Surrogate-model predictions

[ML-estimated HSE06] AlAs, Al on the As site neighboring a missing Al atom (Al_As–v_Al): binding energy (neutral defects, positive if bound) = 2.36 eV
[estimated HSE06] alpha-Al2O3 [R-3c], Sr on Al's site next to Y on Al's site: binding energy (Sr_Al⁺ + Y_Al⁰ ⇌ (Sr_Al–Y_Al)⁺, positive if bound) = 0.32 eV
[ML-estimated HSE06] ZnS [F-43m], Ge migration by the interstitial mechanism, zinc-blende, charge +1: migration barrier = 0.79 eV
[surrogate HSE06] InP, B-for-In substitution neighboring an O-for-P substitution (B_In–O_P): binding energy (B_In⁰ + O_P⁰ + e⁻ ⇌ (B_In–O_P)⁻, positive if bound) = 0.42 eV
[estimated HSE06] wurtzite BeO, C-for-O substitution neighboring a K-for-Be substitution (C_O–K_Be): binding energy (C_O³⁺ + K_Be⁺ ⇌ (C_O–K_Be)⁴⁺, positive if bound) = 4.14 eV
[surrogate HSE06] 2H-WS2 [P63/mmc], P-for-W substitution neighboring a Se-for-S substitution (P_W–Se_S): binding energy (E_F at the CBM, positive if bound) = 0 eV
[ML-estimated HSE06] CaF2 [Fm-3m], Co migration by the interstitial mechanism, fluorite-type, charge 0: migration barrier = 1.3 eV
[ML-estimated r2SCAN] CdTe, diffusion of interstitial Ti, q = +2: migration barrier = 1.03 eV
[ML-predicted HSE06] beta-Ga2O3 [C2/m], Na on Ga's site next to Ti on Ga's site: binding energy (Na_Ga⁻ + Ti_Ga⁺ ⇌ (Na_Ga–Ti_Ga)⁰, positive if bound) = 0.83 eV
[ML-HSE06] hafnon (HfSiO4), N-for-O substitution neighboring a Ti-for-Hf substitution (N_O–Ti_Hf) (remark: shallow levels aren't counted): transition level ε(3+/2+) measured from the VBM = 1.14 eV
[estimated HSE06] rhombohedral LaAlO3, Ge-for-Al substitution neighboring a Zn-for-La substitution (Ge_Al–Zn_La): binding energy (Ge_Al⁺ + Zn_La⁺ ⇌ (Ge_Al–Zn_La)²⁺, positive if bound) = 0.03 eV
[surrogate HSE06] α-quartz SiO2 [P3221], Be on Si's site next to interstitial Cu: binding energy (Be_Si⁰ + Cu_i⁺ ⇌ (Be_Si–Cu_i)⁺, positive if bound) = 3.18 eV